Machine-learning estimates, not calculations

We ran ML-predicted r2SCAN+rVV10 on I41md TaP(001) on Fm-3m SrSe(100) (remark: this method failed a lab check: work of separation) and found that its ideal work of separation (W_sep) is 1.37 J/m^2.